Estimates from a network trained on simulations.

Task: estimate the ML-DFT-r2SCAN result for orthorhombic TlNaF₄ (thallium sodium fluoride) [Cmmm].
Answer: hole mass 4.2 m_e